Calculated results with some random noise added

We ran approximate HSE06 on magnesium at an aluminum site beside substitutional magnesium on the aluminum sublattice in wurtzite AlN and found that its complex binding energy, Mg_Al(0) + Mg_Al(0) → Mg_Al–Mg_Al(0) is 0.45 eV.
When a single F atom replacing O as a nearest neighbour of an interstitial H atom in α-Al2O3 is calculated with approximate HSE06 (remark: a lower state of F_O–H_i(+3) may be missing), the ε(+3/+2) measured down from the conduction band edge is 7.93 eV.
We ran approximate HSE06 on a complex of La at a Hf site and a W_Hf substitution in monoclinic HfO2 in P21/c and found that its transition level above valence band (-1/-2) is 4.78 eV.
We ran approximate HSE06 on a complex of one Ge atom in place of a host Ga atom and one In atom in place of a host Ga atom at nearest-neighbour separation in wurtzite GaN and found that its binding energy (attraction positive) for Ge_Ga(+1) + In_Ga(0) → Ge_Ga–In_Ga(+1) is 0.44 eV.
When a complex of P at a site normally held by Si and one S atom in place of a host Si atom at nearest-neighbour separation in diamond cubic Si in Fd-3m is calculated with approximate HSE06, the equilibrium binding energy at the conduction band's bottom is 1.58 eV.
When a nearest-neighbor pair of a C_i interstitial and Ge replacing a C atom in C in Fd-3m is calculated with approximate HSE06, the 0/-1 level, VBM-referenced is 3.21 eV.
We ran approximate HSE06 on a complex of a single Ga atom replacing Zn and the Na-on-Zn substitution at nearest-neighbour separation in wurtzite ZnO (remark: a level of Na_Zn may be missing) and found that its defect-pair binding energy for Ga_Zn(+1) + Na_Zn(-1) → Ga_Zn–Na_Zn(0) is 0.35 eV.
When one N atom in place of a host O atom as a nearest neighbour of the Na interstitial in α-quartz SiO2 is calculated with approximate HSE06, the ε(+1/0) − E_V is 1.91 eV.
When the first-neighbour pair formed by one Al atom in place of a host Si atom and C at a site normally held by N in Si2N2O in Cmc21 is calculated with approximate HSE06 (remark: the host may rearrange around Al_Si–C_N(+2)), the transition level above valence band (+2/0) is 0.87 eV.
When substitutional B on the Si sublattice next to a Si vacancy in 4H-SiC in P63mc is calculated with approximate HSE06 (remark: B_Si–v_Si can rearrange into a lower defect), the charge transition level (-1/-2) below the conduction band minimum is 0.76 eV.
When the interstitial Pd atom with charge 0 in Y2O3 in Ia-3 (bixbyite) is calculated with approximate r2SCAN, the migration energy (in all three dimensions) is 0.43 eV.
We ran approximate HSE06 on Li substituting for Ga next to an extra, interstitial H atom in β-Ga2O3 and found that its (+1/0) level measured from the valence band maximum is 1.05 eV.
We ran approximate HSE06 on As substituting for Te next to the Te vacancy in zinc-blende CdTe and found that its energy gain upon As_Te(-1) + v_Te(+2) → As_Te–v_Te(+1) is 0.64 eV.
When N at an O site paired with a missing O atom in rhombohedral LaAlO3 is calculated with approximate HSE06 (remark: N_O–v_O(+6) may not be converged), the binding energy associated with N_O(+4) + v_O(+2) → N_O–v_O(+6) is -0.6 eV.
When interstitial Zn, q = +2 in YF3 in Pnma (orthorhombic) is calculated with approximate r2SCAN, the hopping barrier for long-range diffusion (along [0 1 0]) is 1.15 eV.
We ran approximate HSE06 on F on interstitial sites in the -1 charge state in zinc-blende GaP and found that its activation energy for migration (in all three dimensions) is 1.37 eV.